# Surrogate-model predictions for possibly hypothetical materials (not first-principles results)

a-Ti–Ge–Se (5 at.% Ti, 23 at.% Ge and 72 at.% Se)
functional: ML-HSE06
remark: a learned potential made the glass
estimated gap without tail states: 2.31 eV

a-Si-Mg-O-N (cation ratio Si:Mg = 64:36, N/(N+O) = 0.18)
functional: ML-HSE06
remark: a learned potential made the glass
estimated band gap (tail states included): 4.54 eV

amorphous As15Ga28Se57
functional: ML-HSE06
remark: a learned potential made the glass
estimated gap without tail states: 2.33 eV

amorphous germanium titanium oxide (Ti/(Ge+Ti) = 0.13)
functional: ML-r2SCAN
remark: a learned potential made the glass
estimated band gap (tail states included): 3.73 eV